Learned estimates of DFT results.

We ran ML-r2SCAN+rVV10 on CdGeIn2P4 in #82 and found that its E_f is -0.24 eV per atom.
We ran ML-r2SCAN+rVV10 on Al2Ga4S3Te3 in #8 and found that its E_f is -0.62 eV per atom.
When Cr2Ni9Ir in P-1 is calculated with ML-r2SCAN meta-GGA, the E_f is 0.03 eV per atom.
We ran ML-r2SCAN+rVV10 on Yb3I4Br2 in Pnnm and found that its E_f is -1.89 eV per atom.
When Cr2Ni2Pt3Sc5Ta2 in #38 is calculated with ML-r2SCAN meta-GGA, the E_f is -0.58 eV per atom.
We ran ML-r2SCAN meta-GGA on IrNiTi in #194 and found that its E_f is -0.68 eV per atom.
When BiFRa2Sb2 in #173 is calculated with ML-r2SCAN meta-GGA, the E_f is -1.65 eV per atom.
When BrCl4GaLa4 in #12 is calculated with ML-r2SCAN+rVV10, the E_f is -2.00 eV per atom.